# Predictions of a model fitted to DFT for possibly hypothetical materials

When a neutral S vacancy in trigonal TiInS₂ in P3m1 (S-rich limit) is calculated with ML-r2SCAN+rVV10, the defect formation energy is 2.97 eV.
We ran ML-r²SCAN on hexagonal InCuLa in P-62m and found that its Drude plasma energy ħΩ_p is 2.72 eV.
When monoclinic Cd₂MgBr₆ in Cc is calculated with ML-r2SCAN+rVV10, the hole eff. mass is 2.66 mₑ.
We ran ML-r²SCAN on cubic BeRh₂Si(331) in Fm-3m and found that its E_ads(H) from r2SCAN is -0.51 eV.
We ran ML-r²SCAN on a neutral Ga vacancy in LaMg4Ga12 in Im-3 (Ga-rich) and found that its defect formation energy is 0.38 eV.
When orthorhombic ordered Ta₀.₅Nb₀.₅Sn₂ in Cmmm is calculated with ML-r²SCAN, the shear modulus μ is 59 GPa.
We ran ML-r²SCAN on a neutral O vacancy in Ag2MoO4 in Pnnm (O-rich) and found that its defect formation energy is 3.18 eV.
We ran ML-r²SCAN on rhombohedral VNb₂Ba₆N₉ in R-3m (remark: without LO-TO splitting) and found that its highest-frequency Γ mode without LO–TO splitting is 909 cm-1.